Neural-network predictions for possibly hypothetical materials (not first-principles results):

## orthorhombic Cs6SeTe2 (Immm, orthorhombic)
ML-r2SCAN+rVV10 results
electron density of states mass: 0.34 m_e

## monoclinic MoO6W (P2_1/c, monoclinic)
ML-r2SCAN results
elastic constant (C66): 70.5 GPa

## orthorhombic Ba2LiSe5Te (Cmc2_1, orthorhombic)
ML-r2SCAN+rVV10 results
cohesive energy: 3.74 eV/atom

## Ba35PdO36 (Amm2)
ML-HSE06 results
predicted least direct gap: 2.83 eV

## BiAmO3 (Pnma)
ML-r2SCAN results
electron polaron mass: 4.1 m_e

## orthorhombic calcium magnesium oxide (Pna2_1, orthorhombic)
ML-r2SCAN results
mean longitudinal polar phonon: 73.3 meV

## junction between AlGaSb (Al fraction 0.25) and In0.3125Al0.25Ga0.4375As0.125Sb0.875 grown on InP0.4375Sb0.5625(001)
ML-HSE06 + SOC results
predicted first layer's gap: 0.62 eV

## orthorhombic O7SeTe2 (Pmn2_1, orthorhombic)
ML-r2SCAN+rVV10 results
electron density of states mass: 2.51 m_e

## rhombohedral C3Hf4 (R3m, rhombohedral)
ML-r2SCAN results
highest plasma frequency: 2.68 eV

## monoclinic Bi5Cd3Mg4Mn3Sn2 (C2, monoclinic)
ML-r2SCAN+rVV10 results
absorption of a small sphere in water (700 to 1350 nm): 3.90 μm²/μm³

## orthorhombic CuSbSe2SrTe (Cmcm, orthorhombic)
ML-r2SCAN+rVV10 results
hole mass (along c): 1.93 m_e

## orthorhombic AtBr3Cs4 (Cmmm, orthorhombic)
ML-r2SCAN+rVV10 shifted to the HSE06 gap results
onset of direct absorption at 10 per μm: 5.35 eV